Predictions of a model fitted to DFT (not first-principles results).

With ML-r2SCAN+rVV10, we obtain for As(01-12)/single-layer MoSSe (S side down) a unrelaxed work of separation of 0.39 J/m².